Predictions of a model fitted to DFT for real and hypothetical materials (not simulated directly)

With ML-hybrid DFT (HSE06), we obtain for amorphous Si52La48 oxide (remark: a learned potential made the glass) an estimated E$_{gap}$ (incl. tail states) of 5.7 eV.
Calculations on amorphous As90Ti6Ta4 oxynitride with 6% N with ML-DFT (r2SCAN) (remark: a learned potential made the glass) yield an estimated E$_{gap}$ (incl. tail states) of 2.8 eV.
With ML-r2SCAN+D3, we obtain for amorphous germanium-arsenic-sulfur (15 at.% Ge, 27 at.% As and 58 at.% S) (remark: a learned potential made the glass) an estimated bandgap without tail states of 2.2 eV.
Calculations on amorphous Si87Sc13 oxynitride with 28% N with ML-hybrid DFT (HSE06) (remark: a learned potential made the glass) yield an estimated E$_{gap}$ (incl. tail states) of 4.4 eV.
Calculations on a-Si-Sr-Ta-O (cation ratio Si:Sr:Ta = 47:30:23) with ML-DFT (r2SCAN) (remark: a learned potential made the glass) yield an estimated E$_{gap}$ (incl. tail states) of 4.1 eV.
Calculations on a-Al-Sc-Ti-Si-O (cation ratio Al:Sc:Ti:Si = 50:36:8:6) with ML-hybrid DFT (HSE06) (remark: a learned potential made the glass) yield an estimated E$_{gap}$ (incl. tail states) of 4.7 eV.
Calculations on amorphous germanium-silicon-tellurium-selenium (13 at.% Ge, 10 at.% Si, 50 at.% Te and 27 at.% Se) with ML-hybrid DFT (HSE06) (remark: a learned potential made the glass) yield an estimated bandgap without tail states of 1.6 eV.
With ML-hybrid DFT (HSE06), we obtain for a-Si$_{23.9}$Mg$_{8.6}$Sr$_{6.7}$O$_{56.6}$N$_{4.3}$ (remark: a learned potential made the glass) an estimated E$_{gap}$ (incl. tail states) of 4.8 eV.
Calculations on amorphous Sb24Ge16Sc11Se49 with ML-r2SCAN+D3 (remark: a learned potential made the glass) yield an estimated bandgap without tail states of 1.5 eV.
With ML-DFT (r2SCAN), we obtain for a-Si$_{32}$Mg$_{3.2}$O$_{60.3}$N$_{4.5}$ (remark: a learned potential made the glass) an estimated E$_{gap}$ (incl. tail states) of 4.2 eV.
Calculations on amorphous arsenic-selenium (56 at.% As and 44 at.% Se) with ML-hybrid DFT (HSE06) (remark: a learned potential made the glass) yield an estimated bandgap without tail states of 2.0 eV.
With ML-DFT (r2SCAN), we obtain for amorphous Pd50Si47Y3 oxynitride with 17% N (remark: a learned potential made the glass) an estimated E$_{gap}$ (incl. tail states) of 2.1 eV.
With ML-DFT (r2SCAN), we obtain for amorphous Si54Sr43Pr3 oxide (remark: a learned potential made the glass) an estimated E$_{gap}$ (incl. tail states) of 4.3 eV.
Calculations on amorphous Ta45La27Al28 oxide with ML-hybrid DFT (HSE06) (remark: a learned potential made the glass) yield an estimated E$_{gap}$ (incl. tail states) of 5.1 eV.
Calculations on a-Sc-Mg-Ta-Si-O (cation ratio Sc:Mg:Ta:Si = 39:34:18:9) with ML-hybrid DFT (HSE06) (remark: a learned potential made the glass) yield an estimated E$_{gap}$ (incl. tail states) of 5.1 eV.
With ML-hybrid DFT (HSE06), we obtain for amorphous Si56Mg25La19 oxynitride with 17% N (remark: a learned potential made the glass) an estimated E$_{gap}$ (incl. tail states) of 4.6 eV.
With ML-DFT (r2SCAN), we obtain for a-Mg-La-Sr-Si-O (cation ratio Mg:La:Sr:Si = 47:29:18:6) (remark: a learned potential made the glass) an estimated E$_{gap}$ (incl. tail states) of 3.6 eV.
With ML-hybrid DFT (HSE06), we obtain for amorphous gallium-arsenic-selenium (17 at.% Ga, 12 at.% As and 71 at.% Se) (remark: a learned potential made the glass) an estimated bandgap without tail states of 1.9 eV.
Calculations on a-Y-Al-Te-O (cation ratio Y:Al:Te = 42:35:23) with ML-hybrid DFT (HSE06) (remark: a learned potential made the glass) yield an estimated E$_{gap}$ (incl. tail states) of 4.4 eV.
With ML-r2SCAN+D3, we obtain for amorphous germanium-arsenic-tellurium-sulfur (9 at.% Ge, 8 at.% As, 31 at.% Te and 52 at.% S) (remark: a learned potential made the glass) an estimated bandgap without tail states of 1.4 eV.
Calculations on amorphous barium-sulfur (17 at.% Ba and 83 at.% S) with ML-r2SCAN+D3 (remark: a learned potential made the glass) yield an estimated bandgap without tail states of 1.9 eV.
Calculations on amorphous Si32As9Se37S22 with ML-r2SCAN+D3 (remark: a learned potential made the glass) yield an estimated bandgap without tail states of 2.4 eV.
With ML-DFT (r2SCAN), we obtain for a-La-Si-Y-O (cation ratio La:Si:Y = 75:22:3) (remark: a learned potential made the glass) an estimated E$_{gap}$ (incl. tail states) of 4.1 eV.
Calculations on a-Ge$_{32.6}$Sc$_{3.6}$O$_{49.7}$N$_{14}$ with ML-DFT (r2SCAN) (remark: a learned potential made the glass) yield an estimated E$_{gap}$ (incl. tail states) of 2.8 eV.